Estimates, from a fitted model

# ML-estimated formation enthalpy [eV/atom]; ML-estimated volume per atom [Å³]
Y8S3 is -1.25, 26
GaNa3N2 is -0.33, 14.4
Ni2Fe2Ta2O9 is -2.20, 10.9
CuSeO4 is -0.82, 12.3
Cd3Ca6Si2S3O14 is -2.58, 14.7
rhombohedral Na3PSe3 (R3c) is -0.94, 25
BO is -2.08, 11.3
P5Al3 is -0.56, 18.0
Cd0.08Pb0.92Ti4 is -0.17, 18.2
cubic Cl6K2NaYb (Fm-3m) is -2.40, 28
Pnma Rb2IrI6 is -0.86, 39
FeTeO4 is -1.39, 11.9
Au2Mo2Li2C5 is 0.10, 13.8
RbKS is -1.30, 34
Ni3Si4 is -0.39, 12.7
hexagonal La2Si3O9 (P63/m) is -3.48, 13.7
Pt3Eu is -0.76, 17.7
CsYF4 is -3.98, 18.5
KNa3Fe3PF18 is -2.82, 13.9
Ga3Ca4 is -0.45, 28
EuF is -3.05, 20
orthorhombic CsICl2O2 (Cmcm) is -1.07, 27
BiTe0.79S0.21I is -0.29, 36
R-3m Sb2.68P1.32 is -0.02, 26